A machine-learned model estimated all of the following values to approximate the stated functional; they are not calculations or measurements. Some random noise has been added.

Density functional theory with estimated HSE06 puts the binding energy of the complex for neutral defects (energy released on pairing) for an oxygen–oxygen defect pair (O_As–Oᵢ) in cubic gallium monoarsenide at about 1.7 eV.
Estimated HSE06 predicts the binding energy E_b for neutral defects (positive if bound) for interstitial O next to interstitial vanadium in zinc-blende ZnS (F-43m) to be about 4.10 eV.
Next is beryllium on a host lattice site at the Al0.8Y0.2O1.5/Ge(001) interface (remark: an idealized interface; a learned potential made the glass), where estimated r2SCAN puts the segregation energy per dopant atom at -2.8 eV.
The work of separation for W(110) on MoSi2(101) with 0.27 ML of oxygen trapped beneath the film (remark: this method has passed no lab check, and failed one on pairs that react), according to estimated r2SCAN+rVV10, is 3.36 J/m².
The segregation energy (final minus initial energy as the dopant leaves the semiconductor interior for the best interface site) for Cr3Si on Si(001) with substitutional tin at the interface (remark: an idealized interface), according to estimated r2SCAN, is -0.3 eV.
The bulk-to-interface transfer energy (dopant energy at the best interface site minus that in the semiconductor) for one tungsten atom in an interstitial position at the interface of Si(110) with an overlayer of ErSi (remark: an idealized interface), according to estimated r2SCAN, is -1.5 eV.
